| Formula | Space group | Case | Method | Remark | Defect formation energy with EF halfway between the VBM and CBM [eV] |
|---|---|---|---|---|---|
| BaPtO3 | I-42d | Li on Ba's site, in the growth that favours it most | ML-r2SCAN with HSE06 band edges | further charges may be stable | 1.00 |
| triclinic C18H12MnNO7 | P-1 | vanadium atom occupying a N lattice site, under the most favorable growth conditions for the defect | ML-r2SCAN with HSE06 band edges | further charges may be stable | 3.18 |
| orthorhombic Ba2Ga6O11 | Pnnm | Cl atom occupying an O lattice site (ClO), under the most favorable growth conditions for the defect | ML-r2SCAN with HSE06 band edges | further charges may be stable | 0.94 |
| tetragonal MgCd2ZnTe4 | I-4 | Te vacancy (VTe), under the most favorable growth conditions for the defect | ML-r2SCAN+rVV10 with HSE06 band edges | further charges may be stable | 2.04 |